Crystal; Symmetry; Functional; Formation energy [eV/atom]
CsCa18In15Cu3Au4; P2/c; ML-DFT-r2SCAN; -0.5
Ba2Pt2Sn; Immm; ML-DFT-r2SCAN; -0.9